Rough figures, taken from calculations and perturbed at random.

In the case of Ni diffusing interstitially in hafnium(IV) oxide (Pca21, polar orthorhombic, neutral), the migration barrier (along [0 0 1]) from approximate HSE is 1.0 eV.
The approximate HSE prediction for the migration barrier (in all three dimensions) of Au diffusing interstitially in aluminium arsenide (F-43m, zinc-blende, -1 charge state) is 0.72 eV.
The predicted migration barrier (in all three dimensions) for W diffusing interstitially in titanium(IV) oxide (I41/amd, anatase, +4 charge state), using approximate r²SCAN, is 2.22 eV.
Density functional theory with approximate HSE puts the migration barrier (within the (1 0 0) plane) for Ar diffusing interstitially in hafnium(IV) oxide (P21/c, monoclinic, neutral) at 2.53 eV.
Method: approximate r²SCAN; property: migration barrier (in all three dimensions); structure: Ag migration by the interstitial mechanism in Y3Al5O12 (Ia-3d, garnet, charge +1); value: 1.04 eV.
The approximate r²SCAN value of the migration barrier (within the (0 0 1) plane) for Ga diffusing interstitially in tungsten(IV) sulfide (P63/mmc, bulk 2H, +1 charge state) (remark: r2SCAN's barrier changed by -0.15 eV from the smaller supercell to the larger, so it may not be converged in the cell's size) is 1.56 eV.
Our approximate HSE estimate of the migration barrier (along [0 0 1]) for Ga diffusing interstitially in silicon(IV) oxide (P3221, α-quartz, +1 charge state) is 0.03 eV.
If approximate HSE is used for Ru diffusing interstitially in gallium monophosphide (F-43m, zinc-blende, neutral, unpaired electrons: 2), the resulting migration barrier (in all three dimensions) is about 0.94 eV.
In this work, the migration barrier (in all three dimensions) for Mn diffusing interstitially in boron monoarsenide (F-43m, zinc-blende, neutral, unpaired electrons: 3) at the approximate HSE level is 2.18 eV.
